| Compound | Symmetry | Theory | ε″ (interband, 2 eV) |
|---|---|---|---|
| cubic Co8FeO8 | Fm-3m, no. 225 | ML-r²SCAN | 7.0 |
| cubic TiCrIrGa | F-43m, no. 216 | ML-r²SCAN | 23.5 |
| LaBeSi2 | P-3m1 | ML-r²SCAN | 17.4 |
| orthorhombic Sc2Ag | F222, no. 22 | ML-r²SCAN | 13.4 |
| D019 MoIr3 | - | ML-r²SCAN | 39.2 |
| monoclinic La2RhAu6 | C2/m, no. 12 | ML-r²SCAN | 18.3 |
| tetragonal La4Zn6CuSi9Ni3 | I4/mmm, no. 139 | ML-r²SCAN | 20.8 |
| orthorhombic Hf2FeRh4B4 | Fmmm, no. 69 | ML-r²SCAN | 24.1 |
| orthorhombic Cu9Sb3Pd3PtWSe19 | Pmmn, no. 59 | ML-r2SCAN+rVV10 | 11.7 |
| monoclinic Y3Co2Pd4 | C2/m, no. 12 | ML-r²SCAN | 19.5 |
| orthorhombic BaLaZn4 | Imm2, no. 44 | ML-r²SCAN | 17.5 |
| hexagonal PrRh6Ge4 | P-6m2, no. 187 | ML-r²SCAN | 22.4 |
| CsHPo | Amm2 | ML-r2SCAN+rVV10 | 0.354 |
| rhombohedral Sc4ZnGa3 | R-3m, no. 166 | ML-r²SCAN | 26.7 |
| cubic PdTiRh2 | Fm-3m, no. 225 | ML-r²SCAN | 36.1 |
| Ti4PdAg5 | C2/m | ML-r²SCAN | 17.2 |